Properties predicted by machine learning for real and hypothetical materials (not first-principles results):

When melt-quenched amorphous Hf$_{66}$Ge$_{6}$Se$_{28}$ is calculated with ML-r²SCAN+rVV10 (remark: a learned potential made the glass), the E$_{form}$ is -0.72 eV per atom. We ran ML-r²SCAN+rVV10 on amorphous In25As18Se57 (remark: a learned potential made the glass) and found that its E$_{form}$ is -0.37 eV per atom. We ran ML-r²SCAN+rVV10 on amorphous Ga52Sc48 oxynitride with 23% N (remark: a learned potential made the glass) and found that its E$_{form}$ is -2.47 eV per atom. When amorphous Hf96Si4 oxynitride with 50% N is calculated with ML-r²SCAN+rVV10 (remark: a learned potential made the glass), the E$_{form}$ is -2.66 eV per atom. We ran ML-r²SCAN+rVV10 on amorphous Si80Al15Hf5 oxynitride with 65% N (remark: a learned potential made the glass) and found that its E$_{form}$ is -1.73 eV per atom. We ran ML-r²SCAN+rVV10 on melt-quenched amorphous 57.7GeO$_{2}$·22.7B$_{2}$O$_{3}$·19.6SiO$_{2}$ (remark: a learned potential made the glass) and found that its E$_{form}$ is -2.19 eV per atom. We ran ML-r²SCAN+rVV10 on melt-quenched amorphous 83.7SiO$_{2}$·13.4Na$_{2}$O·2.9B$_{2}$O$_{3}$ (remark: a learned potential made the glass) and found that its E$_{form}$ is -2.85 eV per atom. When melt-quenched amorphous 43.4ZrO$_{2}$·14.3Al$_{2}$O$_{3}$·26.3TiO$_{2}$·16SnO$_{2}$ is calculated with ML-r²SCAN+rVV10 (remark: a learned potential made the glass), the E$_{form}$ is -3.22 eV per atom.